Learned estimates of DFT results for materials that may not exist (not first-principles results):

We ran ML-r²SCAN+rVV10 on an IrO2(100) (P42/mnm)/SnSe(010) (Cmcm) junction, fit 2 (remark: this method failed a lab check) and found that its work of separation W_sep is 1.48 J m-2.
When the (121) face of Pd2CaSO4Br4 (Pmma) is calculated with ML-DFT-r2SCAN, the surface formation energy is 0.24 J m-2.
We ran ML-DFT-r2SCAN on the a-SiO2–AlCo interface (remark: a learned potential made the glass) and found that its work of separation W_sep without relaxation is 0.74 J m-2.
We ran ML-DFT-r2SCAN on NiCuGa3Ba2Se8 (P21/m) and found that its electronic dielectric constant is 7.15.
We ran ML-DFT-r2SCAN on Si0.88Al0.12O1.94 glass (remark: a learned potential made the glass) and found that its estimated band gap including tail states is 5.12 eV.
We ran ML-DFT-r2SCAN on the (110) face of Hf8ScO6 (Fmm2) and found that its E_vac − EF is 3.46 eV.
We ran ML-r²SCAN+D3 on Ge22S69Sc9 glass (remark: a learned potential made the glass) and found that its estimated band gap excluding tail states is 2.35 eV.
When a solid solution of tantalum in tungsten at a temperature of 400 K is calculated with ML-DFT-r2SCAN, the free energy of grain boundary segregation is -0.27 eV.